According to ML-r2SCAN, BaMgAg2Sn2F10 (P2/c, monoclinic) has a max. phononic bandgap width of 11 1/cm.
According to ML-r2SCAN+rVV10, Sr2CaPd3Bi4 intermetallic (P-4m2, tetragonal) has a C33 of 87 GPa.